# A fitted model's guesses for possibly hypothetical materials

monoclinic Zn2Si3H8N2F18 in C2/c by ML-r²SCAN => strongest IR peak position 2660 cm-1
rhombohedral TiFe3Bi3RaO12 in R3 by ML-r2SCAN+U and HSE06 => strongest IR peak position 256 cm-1
monoclinic CrZrO5 in C2/c by ML-r²SCAN => strongest IR peak position 790 cm-1
tetragonal BaMgO2 in I-42d by ML-r²SCAN => strongest IR peak position 421 cm-1
Ba2CoGe2O7 in C2/c by ML-r2SCAN+U and HSE06 => strongest IR peak position 716 cm-1
rhombohedral Pd3NiSrO8 in R-3m by ML-r2SCAN+U and HSE06 => strongest IR peak position 502 cm-1
Ag2Zr(PO4)2 in I-4m2 by ML-r²SCAN => strongest IR peak position 965 cm-1
In2Te5 in Cmcm by ML-r2SCAN+rVV10 and r2SCAN => strongest IR peak position 68 cm-1
monoclinic Li5VP2O8F2 in P2_1/c by ML-r2SCAN+U and HSE06 => strongest IR peak position 1020 cm-1
Mg2ZnP2 in P42/nmc by ML-r²SCAN => strongest IR peak position 266 cm-1
Sr3CdPtO6 in R-3c by ML-r²SCAN => strongest IR peak position 466 cm-1
orthorhombic ZnAgF6 in Pbcm by ML-r²SCAN => strongest IR peak position 492 cm-1
orthorhombic MnBiS2F in Pnma by ML-r2SCAN+rVV10 and PBEsol+U => strongest IR peak position 151 cm-1
orthorhombic MnZnRbCl5 in Fdd2 by ML-r2SCAN+U+rVV10 and HSE06 => strongest IR peak position 278 cm-1
triclinic Pt2V4RaBaO16 in P-1 by ML-r²SCAN => strongest IR peak position 761 cm-1
monoclinic UZrO5 in C2/c by ML-r²SCAN => strongest IR peak position 511 cm-1
hexagonal CdAlCs2GeTe7As in P6_3mc by ML-r²SCAN => strongest IR peak position 242 cm-1
tetragonal Th2N2S in I422 by ML-r²SCAN => strongest IR peak position 335 cm-1
trigonal AgBaNaSiTe4 in P3 by ML-r²SCAN => strongest IR peak position 322 cm-1
Ca2Ru3O8 in Pmm2 by ML-r2SCAN+U and HSE06 => strongest IR peak position 494 cm-1
monoclinic KAuBr4O12 in C2 by ML-r²SCAN => strongest IR peak position 693 cm-1
orthorhombic FeLi2F5 in Immm by ML-r2SCAN+U and HSE06 => strongest IR peak position 465 cm-1
monoclinic GaInS2 in P2_1/m by ML-r²SCAN => strongest IR peak position 245 cm-1
K2Rb2Ru2Br10O in C2/c by ML-r2SCAN+rVV10 and r2SCAN => strongest IR peak position 674 cm-1